# Approximate values from a learned model for possibly hypothetical materials

Within ML-r²SCAN, LaScNi10 (space group Pmmm) is found to have a Poisson coefficient of 0.303.
Within ML-r²SCAN, orthorhombic Sb3Si (space group P222_1) is found to have a Poisson coefficient of 0.244.